# Neural-network predictions for possibly hypothetical materials (not simulated directly)

We ran ML-r²SCAN+rVV10 on the (100) surface of Li2BeZnP2S8 [P1] and found that its γ_surf is 0.39 J/m^2.
We ran ML-r²SCAN on the Tc4NbRu3(213) surface [I4/mmm] and found that its γ_surf is 2.83 J/m^2.
We ran ML-r²SCAN+rVV10 on monolayer ZrS2 on Pd(111) and found that its rigid work of separation is 1.60 J/m^2.
We ran ML-r²SCAN on a neutral missing gold atom in Zn5Au4Hf [P4/mmm] (Au-rich) and found that its formation energy E_f is 0.63 eV.
When the TeF4 bilayer is calculated with ML-r²SCAN+rVV10 (remark: this method failed a lab check), the W_sep is 0.396 J/m^2.
We ran ML-r²SCAN on Sr3PdGa10O20 [Pnma] and found that its static dielectric constant ε0 is 12.9.
When a missing indium atom in ScIn3N4 [Cm] is calculated with ML-HSE (remark: further charges may be stable), the transition level ε(+/0) measured from the VBM is 1.34 eV.
We ran ML-r²SCAN on Ga4Cu6Sr [P-6m2] and found that its free-carrier plasma frequency is 5.68 eV.
When CdGeAsP [I212121] is calculated with ML-r²SCAN, the isotopically pure average lattice thermal conductivity at 300 K (r2SCAN, BTE) is 8.7 W/m·K.
We ran ML-r²SCAN+U on Ni2V6Mn2Mg3O19 [Cm] (remark: without LO-TO splitting) and found that its maximum zone-center phonon frequency (no LO-TO splitting) is 754 cm-1.
When Rb3Sc3Te2S4 [P-3m1] is calculated with ML-HSE, the predicted E_gap is 1.16 eV.
We ran ML-r²SCAN on Fe3Pt20B6 [Fm-3m] (remark: without LO-TO splitting) and found that its maximum zone-center phonon frequency (no LO-TO splitting) is 557 cm-1.
When Au (100)/1L PbI2 is calculated with ML-r²SCAN+rVV10, the rigid work of separation is 0.44 J/m^2.
We ran ML-HSE06 + spin-orbit coupling on the In0.1875Al0.8125As0.8125Sb0.1875/InAlSb (37.5% In) interface, pseudomorphic on GaAs(001) (remark: this method failed a lab check) and found that its ΔEc (In0.375Al0.625Sb relative to In0.1875Al0.8125As0.8125Sb0.1875) is -0.16 eV.
We ran ML-r²SCAN on the (10-10) surface of ZnO [P63mc] (from the bulk band edges) and found that its VBM depth below vacuum is 6.19 eV.
We ran ML-HSE06+D3 on NaGe2AsSe4 [I-42m] and found that its ΔEf is -0.33 eV/atom.